Approximate values from a learned model for known or invented materials:

Crystal	Symmetry	Case	Theory	Remark	Result
Ce4O2Cl5	Immm	-	ML-DFT-r2SCAN	-	formation energy -2.83 eV/atom
orthorhombic Hf₂NbWC₄ (hafnium niobium tungsten carbide)	Ima2, #46	-	ML-DFT-r2SCAN	-	predicted band gap 0.00 eV
orthorhombic HfZrCoCu intermetallic	Amm2, #38	-	ML-DFT-r2SCAN	-	plasma frequency 2.71 eV
6H-SiC(0001)/Hf₃Si₂ interface	-	-	ML-r2SCAN with HSE06 band edges	this method failed a lab check	electron barrier 0.72 eV
Si(111)/Cu₂Sb interface	-	-	ML-DFT-r2SCAN	-	interface energy 0.51 J/m²
P-421c Pd4S(100) on P63/mmc AuSn(10-11)	-	-	ML-r2SCAN+rVV10	this method failed a lab check	work of separation 2.96 J/m²
tetragonal Pd₂AgNi₈Cu₄Hf₃	P4̄2m, #111	-	ML-DFT-r2SCAN	-	predicted band gap 0.00 eV
hexagonal YCo₃Ga₂ intermetallic	P6/mmm, #191	(303̄1) surface	ML-RPBE	-	adsorption energy of S by RPBE -2.31 eV
(1 1 0) tetragonal potassium hexafluoroniobate surface	P4₂/mcm, #132	from the bulk band edges	ML-DFT-HSE06	-	ionization energy 11.09 eV
TaRuRhGa	I-4m2	-	ML-DFT-r2SCAN	-	plasma frequency 4.82 eV
tetragonal Co₂B(101) on a cubic Ta₃Al₂C(110) substrate	-	-	ML-r2SCAN+rVV10	this method failed a lab check	work of separation 4.85 J/m²
AlN(101̄0)/Zr₃Cu₄Si₂ interface	-	-	ML-r2SCAN with HSE06 band edges	this method failed a lab check	electron barrier 2.46 eV